Surrogate-model predictions

## Y2C3(110) [I-43d]/Sr2NBr(10-14) [R-3m]
surrogate r²SCAN+rVV10 results
remark: this method failed a lab check: work of separation
interface separation energy: 1.21 J m-2

## Ti5Si3(0001) [P6_3/mcm]/MgCl2(0001) [P-3m1]
surrogate r²SCAN+rVV10 results
remark: this method failed a lab check: work of separation
interface separation energy: 0.54 J m-2

## Bi2Se3(0001) [R-3m]/BaCu2S2(101) [Pnma]
surrogate r²SCAN+rVV10 results
interface separation energy: 0.46 J m-2

## Pm-3m NbIr3(111) on Fd-3m LaMg2(111)
surrogate r²SCAN+rVV10 results
interface separation energy: 3.35 J m-2

## Pb(001) on SrO-ended SrTiO3(001) (cubic perovskite structure)
surrogate r²SCAN+rVV10 results
remark: this method failed a lab check: a work of adhesion's change between two substrates
work of interfacial separation per unit area: 0.4 J m-2

## I41md NbP(101) on P4/mmm NbRu(101)
surrogate r²SCAN+rVV10 results
interface separation energy: 4.12 J m-2

## TaN(10-10) [P-62m]/MoO2(100) [P4_2/mnm]
surrogate r²SCAN+rVV10 results
interface separation energy: 2.66 J m-2

## ZrTe(10-10) [P-6m2]/Ni3Sn4(100) [C2/m]
surrogate r²SCAN+rVV10 results
interface separation energy: 1.37 J m-2